Properties predicted by machine learning for materials that may not exist (not simulated directly).

Calculations on Bi(0001)/S-terminated 211 MAX-type Ti<sub>2</sub>SC(0001) with ML-r2SCAN+rVV10 (remark: this method failed a lab check) yield a reversible work per unit area to separate the interface into two free surfaces of 0.66 J m⁻².
Calculations on BaZrNb<sub>6</sub>N<sub>2</sub> (space group Cmce) with ML-r²SCAN yield a plasma energy of 3.25 eV.
With ML-HSE, we obtain for Cr<sub>2</sub>(PO<sub>4</sub>)(P<sub>2</sub>O<sub>7</sub>) (space group Cc) a heat of formation of -2.24 eV per atom.
Calculations on Sr<sub>2</sub>InAs<sub>2</sub> (space group C2/m) with ML-r2SCAN+rVV10 yield a predicted band-gap energy of 0.04 eV.
Calculations on MnSe<sub>4</sub> (space group I4/mmm) with ML-r2SCAN+rVV10 yield a predicted band-gap energy of 0.00 eV.
Calculations on NaAgTiS<sub>3</sub> (space group Pc) with ML-r2SCAN+rVV10 yield a heat of formation of -1.15 eV per atom.
Calculations on Sr<sub>2</sub>SnTe<sub>2</sub>S<sub>2</sub> (space group P1) with ML-r2SCAN+rVV10 yield a shear modulus of 15.3 GPa.
Calculations on CuBe<sub>2</sub>AlS<sub>4</sub> (space group Pmn2<sub>1</sub>) with ML-GW (G0W0@r2SCAN) yield a predicted band-gap energy of 4.00 eV.
With ML-r2SCAN+U, we obtain for CaZnPdF<sub>6</sub> (space group P4<sub>2</sub>/mnm) a compression modulus of 90 GPa.
With ML-r²SCAN, we obtain for the (1 0 3) face of AlGeHPbO5 (space group No. 82) an E<sub>surf</sub> of 0.85 J m⁻².
With ML-r2SCAN+rVV10, we obtain for amorphous Sb<sub>0.52</sub>Mg<sub>0.28</sub>P<sub>0.2</sub> (remark: a learned potential made the glass) a density ρ of 4.80 g/cm^3.
With ML-r²SCAN, we obtain for Y<sub>2</sub>TiO<sub>5</sub>(2 0 -1) surface (space group C2/c) (from the bulk band edges) a VBM depth below vacuum of 6.57 eV.